These calculated values have been blurred a little, so none is exact

3C-SiC [F-43m], B on the C sublattice and one H atom in an interstitial position on neighbouring sites by approximate HSE06 => thermodynamic +1/0 level above the valence band 0.56 eV
HfZrO4 [Pc], nearest-neighbour configuration of substitutional N on the O site and Ti occupying one Hf site, an ordered alloy by approximate HSE06 => ε(-1/-2) above the valence band maximum 3.99 eV
bixbyite Sc2O3, N_O-V_O pair by approximate HSE06 => binding energy (positive if they attract) (Fermi level at the conduction band's bottom) -0.03 eV
monoclinic HfO2, nearest-neighbour configuration of Ca occupying one Hf site and an extra Li atom between lattice sites by approximate HSE06 (remark: the host may rearrange around Ca_Hf(0)) => binding energy for all-neutral constituents 4.73 eV
LiTaO3 [R3c], As migration by the interstitial mechanism, rhombohedral, charge +5 by approximate HSE06 (remark: The lowest form's or the saddle's largest moves, in the smaller cell and then in HSE06, add up to over 0.8 Å, so HSE06's value is less sure) => migration enthalpy (in all three dimensions) 3.01 eV
diamond cubic Si [Fd-3m], Au_Si-Bi_Si complex by approximate HSE06 => complex binding energy for total charge +1 0.18 eV
monoclinic ZrO2, Ti on Zr's site next to interstitial F by approximate HSE06 (remark: Ti_Zr–F_i can rearrange into a lower defect; F_i can rearrange into a lower defect) => energy gain upon Ti_Zr(0) + F_i(-1) → Ti_Zr–F_i(-1) -0.05 eV
cubic BN, one H atom in an interstitial position with an empty B lattice site as its nearest neighbour by approximate HSE06 => +1/0 level, VBM-referenced 0.21 eV
HfSiO4 [I41/amd], La on Hf's site next to N on O's site by approximate HSE06 => thermodynamic charge transition level (0/-1) from the valence band 2.27 eV
α-quartz SiO2, C on Si's site next to interstitial Cu by approximate HSE06 (remark: C_Si–Cu_i can rearrange into a lower defect) => complex binding energy for total charge +1 0.37 eV
2H-MoS2 [P63/mmc], nearest-neighbour configuration of one Ta atom in place of a host Mo atom and N at a site normally held by S by approximate HSE06 => pair binding energy (N_S(0) + Ta_Mo(-1) → N_S–Ta_Mo(-1)) -0.15 eV
anatase TiO2 [I41/amd], N on O's site next to N on O's site by approximate HSE06 (remark: N_O–N_O(+6) may not be converged; a level of N_O–N_O may be missing) => association energy for N_O(+2) + N_O(+4) → N_O–N_O(+6) 2.68 eV
crystalline InGaZnO4, with Ga and Zn ordered in rows, Zn_Ga-V_O complex by approximate HSE06 => complex binding energy with E_F at the conduction band's bottom 0.23 eV
c-In2O3, Ga on In's site next to interstitial O by approximate HSE06 => charge-conserving binding energy for Ga_In(0) + O_i(0) → Ga_In–O_i(0) 0.54 eV
alpha-Al2O3 [R-3c], carbon at an aluminum site paired with a missing oxygen atom by approximate HSE06 (remark: C_Al–v_O(-1) can rearrange into a lower defect; C_Al–v_O(-2) can rearrange into a lower defect; C_Al–v_O can rearrange into a lower defect) => energy of the -1/-2 transition above the valence band top 6.83 eV
cubic CaF2, O replacing a F atom paired with a missing F atom by approximate HSE06 => binding energy for O_F(-1) + v_F(+1) → O_F–v_F(0) 1.05 eV